Machine-learning estimates for known or invented materials.

[ML-r2SCAN+rVV10] hexagonal Tc(10-10)/orthorhombic NiGe(011) stack (remark: this method failed a lab check): work of separation W_sep = 3.56 J/m2
[ML-r2SCAN+rVV10 with HSE06 band edges] single-layer ZrS₂ contacted by HfTe₂ (remark: this method failed a lab check): barrier height Φ_Bn = 0.26 eV